Machine-learning estimates for possibly hypothetical materials (not calculations):

ML-r²SCAN+rVV10 gives the (120) face of ordered Mg₀.₅Cd₀.₅Te (Pna2₁, no. 33) a VBM depth below vacuum of 5.84 eV. ML-r²SCAN+rVV10 gives the (0001) face of Ca₂S₂Br₂ (P3̄m1, no. 164) a VBM depth below vacuum of 6.91 eV. ML-r²SCAN predicts that the (113) surface of Ca3Ni4Cr(SO4)8 (P-1) has a VBM depth below vacuum of 5.19 eV. ML-r²SCAN+rVV10 predicts that the (100) face of C₁₈H₂₈N₂O₉ (C2, no. 5) has a VBM depth below vacuum of 5.38 eV. ML-r²SCAN gives the (0001) face of K₃Ta₃O₁₂La₂ (P6̄2m, no. 189) a VBM depth below vacuum of 4.63 eV. ML-r²SCAN+rVV10 gives the (101̄1) face of MgCu₂I₄ (P3̄m1, no. 164) a VBM depth below vacuum of 5.36 eV. ML-r²SCAN gives the (112̄) face of In₅Bi₃S₁₂ (C2/m, no. 12) a VBM depth below vacuum of 6.05 eV. ML-r²SCAN+rVV10 gives the (102) face of C₆H₆CdN₄ (P1̄, no. 2) a VBM depth below vacuum of 6.36 eV.